Task: estimate the ML-r2SCAN+rVV10 result for BiSbSc10Si2Zn2 in P2/m.
Answer: V/N 21.4 Å3/atom

Task: estimate the ML-r²SCAN result for C2Ca2Rh in P-3m1.
Answer: V/N 18.1 Å3/atom